Learned estimates of DFT results for real and hypothetical materials (not calculations).

calcium(001) on top of magnesium oxide (110) (rock salt type)
functional: ML-r2SCAN+rVV10
remark: this method failed a lab check
ideal work of separation (W_sep): 1.68 J/m2

rhodium(001) on top of niobium carbide (110) (rock salt type)
functional: ML-r2SCAN+rVV10
remark: this method failed a lab check
ideal work of separation (W_sep): 5.07 J/m2

nickel monoaluminide (110) on top of tin monoxide (001) (litharge type)
functional: ML-r2SCAN+rVV10
remark: this method failed a lab check
ideal work of separation (W_sep): 1.02 J/m2

copper(001) on top of vanadium carbide (110) (rock salt type)
functional: ML-r2SCAN+rVV10
remark: this method failed a lab check
ideal work of separation (W_sep): 3.65 J/m2

Cu(111) on Mg2SiO4(100) (olivine structure)
functional: ML-r2SCAN+rVV10
remark: this method failed a lab check
ideal work of separation (W_sep): 0.89 J/m2

zirconium(0001) on top of Si-terminated cobalt monosilicide (111) (FeSi type)
functional: ML-r2SCAN+rVV10
remark: this method failed a lab check
ideal work of separation (W_sep): 4.49 J/m2

molybdenum(110) on top of magnesium titanate (0001) (ilmenite type)
functional: ML-r2SCAN+rVV10
remark: this method failed a lab check
ideal work of separation (W_sep): 1.39 J/m2

cerium(001) on top of hafnium oxide (111) (baddeleyite structure)
functional: ML-r2SCAN+rVV10
remark: this method failed a lab check
ideal work of separation (W_sep): 1.68 J/m2

CuPd(110) on Si3N4(10−10) (β-silicon nitride structure)
functional: ML-r2SCAN+rVV10
remark: this method failed a lab check
ideal work of separation (W_sep): 2.30 J/m2

cobalt(0001) on top of vanadium disilicide (0001) (C40 type)
functional: ML-r2SCAN+rVV10
remark: this method failed a lab check
ideal work of separation (W_sep): 4.33 J/m2

indium(101) on top of pentatungsten trisilicide (101) (W5Si3 type)
functional: ML-r2SCAN+rVV10
remark: this method failed a lab check
ideal work of separation (W_sep): 2.24 J/m2

lead(001) on top of titanium nitride (110) (rock salt type)
functional: ML-r2SCAN+rVV10
remark: this method failed a lab check
ideal work of separation (W_sep): 1.54 J/m2

tantalum(110) on top of vanadium monoboride (111) (CrB type)
functional: ML-r2SCAN+rVV10
remark: this method failed a lab check
ideal work of separation (W_sep): 5.34 J/m2

Al(111) on B-ended Mo2B(001) (CuAl2 structure)
functional: ML-r2SCAN+rVV10
remark: this method failed a lab check
ideal work of separation (W_sep): 3.16 J/m2

calcium(111) on top of sodium tantalate (010) (orthorhombic perovskite type)
functional: ML-r2SCAN+rVV10
remark: this method failed a lab check
ideal work of separation (W_sep): 1.17 J/m2

tin(100) on top of Sc-terminated scandium diboride (0001) (aluminium diboride type)
functional: ML-r2SCAN+rVV10
remark: this method failed a lab check
ideal work of separation (W_sep): 2.71 J/m2